# Learned estimates of DFT results for possibly hypothetical materials (not simulated directly)

ML-r2SCAN+rVV10 shifted to the HSE06 gap gives triclinic C15H13NO7Sc (P-1) a theoretical maximum power conversion efficiency of a 0.5 μm thick solar cell from direct absorption of 0.2 %.
ML-r2SCAN shifted to the HSE06 gap gives orthorhombic PrAlSnS3 (praseodymium aluminum tin sulfide) (Pnma) a theoretical maximum power conversion efficiency of a 0.5 μm thick solar cell from direct absorption of 18.6 %.